Crystal & Symmetry & Functional & Result \\
\hline
SrCuGa₂ & Cmcm & ML-r2SCAN meta-GGA & ratio of absorption cross-section to particle volume for a small sphere suspended in water at wavelengths of 700 to 1350 nm 6.96 μm²/μm³ \\
Ce₂Fe₃B₄Te & Pba2 & ML-r2SCAN meta-GGA & best-axis ρλ 32.4 ×10⁻¹⁶ Ω m² \\
SrIn(AsO₄)₂ & C2/m & ML-r²SCAN+U & bulk modulus 50 GPa \\
Al₂CuAgBi₂Te₅Se₂ & P1̄ & ML-r²SCAN+rVV10 and r²SCAN & elastic stiffness constant C13 20 GPa \\